A fitted model's guesses for possibly hypothetical materials (not simulated directly):

tetragonal SrCuTi2O6 in P4_2/nmc was studied in ML-r2SCAN+U, with PBEsol+U's ε∞, where its static k value equals 157.
Within an ML model of a dielectric-dependent hybrid+SOC, the interface of Pb0.5Sr0.5SnO3 with LaScO3 grown on PrScO3(001) (remark: this method failed a lab check) is found to have a valence band offset (Sr0.5Pb0.5SnO3 relative to LaScO3) of 0.5 eV.
tetragonal LaRu2Sn2(110) surface in I4/mmm was studied in ML-r2SCAN meta-GGA, where its γ_surf equals 1.2 J/m^2.
Within ML-r2SCAN meta-GGA, orthorhombic Sc6Ag5Al in Cmmm is found to have a formation energy of -0.3 eV/atom.
glassy 44.9La2O3-55.1TeO2 (mol%) was studied in ML-r2SCAN+rVV10 (remark: a learned potential made the glass), where its ΔE_f equals -2.7 eV/atom.
Within ML-r2SCAN with HSE06 band edges, MgRh on Si(111), with segregated Pt (remark: this method failed a lab check) is found to have an n-type Schottky barrier of 0.6 eV.
Within ML-r2SCAN meta-GGA, the (120) surface of SeO2 in Pbcn is found to have a γ_surf of 0.2 J/m^2.
Within ML-r2SCAN+rVV10 with HSE06 band edges, orthorhombic FeP2(010) with a rhombohedral NaInS2(10-14) overlayer is found to have a valence band offset (NaInS2 relative to FeP2) of -0.8 eV.
Within ML-r2SCAN+U, triclinic MnInF3 in P1 is found to have a modulus of rigidity (G) of 13 GPa.
Interstitial N (N_i) in gamma-GeSi2N4 was studied in ML-HSE06 hybrid DFT (remark: further charges may be stable), where its charge-state transition level (+/0) referenced to the VBM equals 1.8 eV.
glassy As7Se53Te40 was studied in ML-r2SCAN with HSE06's shift (remark: a learned potential made the glass; this method failed a lab check), where its predicted Tauc optical gap equals 0.8 eV.
HfSiO4 with a crystalline Nb3TaC4 metal gate, interfacial oxygen 4.5 nm⁻² was studied in ML-r2SCAN meta-GGA (remark: a learned potential made the glass; this method failed a lab check), where its metal gate effective work function equals 4.3 eV.
a film of Cr3Ge on 4H-SiC(0001) was studied in ML-r2SCAN meta-GGA, where its areal energy density of the interface equals 2.5 J/m^2.
orthorhombic Sn5C2F2 in Cmcm was studied in ML-r2SCAN+rVV10, where its predicted energy gap equals 0.0 eV.
trigonal YCu2LaTe4 in P3m1 was studied in ML-HSE06 hybrid DFT, where its formation energy equals -1.2 eV/atom.
Within ML-r2SCAN+rVV10, monoclinic BiUS4 in P2/m is found to have an electron band mass of 7 m_0.
amorphous Ag86W14 oxide was studied in ML-r2SCAN meta-GGA (remark: a learned potential made the glass), where its static dielectric constant equals 17.
Within ML-r2SCAN+rVV10, glassy 63.2TiO2-31.6SiO2-5.3Ta2O5 (mol%) (remark: a learned potential made the glass) is found to have a mass density of 3.8 g/cm3.
Within an ML model of the study of a defect (r2SCAN+rVV10, against HSE06's band edges, with one trapped carrier's self-interaction removed), a S dopant on an I site (S_I) in orthorhombic Li2AgI3 in Cmc2_1 (remark: further charges may be stable) is found to have a mid-gap defect formation energy in the most favourable chemical-potential limit of 0.9 eV.
monoclinic rubidium permanganate (RbMnO4) in P2_1/c was studied in ML-r2SCAN meta-GGA, where its bulk modulus equals 17 GPa.
a Pb(100) contact to 1L SnSe was studied in ML-r2SCAN+rVV10, where its unrelaxed W_sep equals 0.5 J/m^2.
melt-quenched amorphous Fe50Co24Si19B7 was studied in ML-r2SCAN meta-GGA (remark: a learned potential made the glass; the modulus is about 15% above a fully relaxed glass's), where its Young modulus equals 165 GPa.
glassy Ge40Sb27Te33 was studied in ML-r2SCAN+rVV10 (remark: a learned potential made the glass), where its mass density equals 5.7 g/cm3.
Within ML-r2SCAN meta-GGA, a film of La2Sn5 on 4H-SiC(000-1) is found to have an areal energy density of the interface of 1.5 J/m^2.
Within ML-HSE06 hybrid DFT, triclinic La3CdAlO7 in P1 is found to have an electronic part of the relative permittivity (ε_el) of 3.8.
Within ML-r2SCAN meta-GGA, triclinic BaSiO(TiO4) in P-1 (remark: without LO-TO splitting) is found to have a highest optical phonon frequency at Γ of 996 cm-1.
Within ML-r2SCAN meta-GGA, Sr6Ti10Al13Rh3 in Fmmm is found to have a bulk modulus of 70 GPa.
Within ML-DFT (PBEsol), triclinic Gd2Zr3Fe12Si10(1-10) surface in P-1 is found to have a γ_surf of 2.3 J/m^2.
the interface of BaTiO3 with BaSn0.25Zr0.75O3 grown on CaTiO3(001) was studied in an ML model of a dielectric-dependent hybrid+SOC (remark: this method failed a lab check), where its conduction band offset (BaZr0.75Sn0.25O3 relative to BaTiO3) equals 1.8 eV.
Within ML-r2SCAN+rVV10, orthorhombic Cs3Th2PdI5Br4 in F222 (remark: without LO-TO splitting) is found to have a highest optical phonon frequency at Γ of 202 cm-1.
Within ML-r2SCAN meta-GGA, tetragonal AlCo7CuOsPt26 in P4/mmm is found to have an ω_p of 4.2 eV.
Within an ML model of a dielectric-dependent hybrid+SOC, AgTa0.75Nb0.25O3/K0.5Na0.5SbO3 on SrTiO3(001) (remark: this method failed a lab check) is found to have a valence band offset (AgTa0.75Nb0.25O3 relative to K0.5Na0.5SbO3) of 1.3 eV.